glassy 72WO3·17TiO2·11SiO2 by ML-DFT-r2SCAN (remark: a learned potential made the glass) -> ε_s 11.2
Rh4SbZn3 (Im-3m) by ML-DFT-PBEsol -> shear elastic modulus 83 GPa